Ca3SnSe4 (P4/mmm) | ML-r²SCAN, without spin-orbit coupling, over all directions | mean electron effective mass 0.150 m_e
PbLa2CrO5 (Immm) | ML-r²SCAN+U | mean electron effective mass 0.75 m_e
Na3La3SnO8 (R-3m) | ML-r²SCAN+U | mean electron effective mass 0.51 m_e
BaO4OsRb (No. 107) | ML-r²SCAN | mean electron effective mass 0.94 m_e
ordered RbI0.5Cl0.5 (No. 166) | ML-r²SCAN+rVV10 | mean electron effective mass 0.39 m_e
BiNbO6Sr2 (No. 148) | ML-r²SCAN | mean electron effective mass 0.76 m_e
I6NiPbTl2 (No. 11) | ML-r²SCAN+rVV10 | mean electron effective mass 3.4 m_e
O18Pb5SnTi6 (No. 25) | ML-r²SCAN+rVV10 | mean electron effective mass 1.46 m_e
BaCaGa4O8 (No. 44) | ML-r²SCAN | mean electron effective mass 0.37 m_e
Ga2HfMg4O17Sr3Ta2 (No. 2) | ML-r²SCAN | mean electron effective mass 1.17 m_e
H14N3O5Te11V (No. 2) | ML-r²SCAN+rVV10 | mean electron effective mass 1.22 m_e
Cs3PaSn2Te6 (No. 12) | ML-r²SCAN+rVV10 | mean electron effective mass 19.3 m_e
Au2Li2N2Sr (No. 141) | ML-r²SCAN | mean electron effective mass 0.28 m_e
Al3Br8Cu4GaI8 (No. 15) | ML-r²SCAN+rVV10 | mean electron effective mass 0.99 m_e
CeLa2O13Th4 (No. 1) | ML-r²SCAN | mean electron effective mass 28 m_e
La2N6PuSr3 (No. 12) | ML-r²SCAN | mean electron effective mass 4.9 m_e
Gd3NSe3 (No. 62) | ML-r²SCAN | mean electron effective mass 0.60 m_e
Mg5In13O30 (Cm) | ML-r²SCAN+U | mean electron effective mass 9.7 m_e
Br26Fe2Pb2SSr10 (No. 2) | ML-r²SCAN+rVV10 | mean electron effective mass 23.9 m_e
Te28H28O2V2 (P-1) | ML-r²SCAN+rVV10 | mean electron effective mass 0.93 m_e
CdCl2O2PbSr (No. 8) | ML-r²SCAN | mean electron effective mass 0.88 m_e
Ba2CsF11Ni2 (No. 139) | ML-r²SCAN+U | mean electron effective mass 5.8 m_e
Bi3GaK9Rb3Sb2 (No. 72) | ML-r²SCAN+rVV10 | mean electron effective mass 0.186 m_e
As2MnSr2 (No. 72) | ML-r²SCAN+rVV10 | mean electron effective mass 0.63 m_e
C14H24Br2N4O10 (No. 2) | ML-r²SCAN+rVV10 | mean electron effective mass 9.3 m_e
Cl2H2RaSr (No. 99) | ML-r²SCAN | mean electron effective mass 0.53 m_e
Na6CaBr8 (Fm-3m) | ML-r²SCAN | mean electron effective mass 0.35 m_e
Ba9Gd3Mg5Nb7O36 (No. 25) | ML-r²SCAN | mean electron effective mass 1.31 m_e
K6Na2Bi2N2O13 (C2) | ML-r²SCAN+rVV10 | mean electron effective mass 1.44 m_e
Mg3Sc2Se6 (No. 156) | ML-r²SCAN+rVV10 | mean electron effective mass 0.97 m_e
AlBaS4Sc (No. 62) | ML-r²SCAN, without spin-orbit coupling, over all directions | mean electron effective mass 1.07 m_e
As2Bi4O11 (No. 1) | ML-r²SCAN+rVV10 | mean electron effective mass 1.06 m_e